Formula, Space group, Functional, Imaginary dielectric function ε2 (interband only) at 3 eV
Ag₃Ir₂Sr₄, C2/m, ML-r2SCAN meta-GGA, 8.4